crystal; theory; remark; threshold voltage shift ΔVth [V]
a-SiO2/(Tc,Zr)Ox/a-HfO2 (Tc:Zr = 75:25 in the interlayer); ML-r2SCAN meta-GGA; "a learned potential made the glass; this method failed a lab check; the HfO2 is largely crystalline"; -0.179
a-SiO2/(Gd,Fe)Ox/a-HfO2 (Gd:Fe = 75:25 in the interlayer); ML-r2SCAN meta-GGA; "a learned potential made the glass; this method failed a lab check; the HfO2 is largely crystalline"; -0.420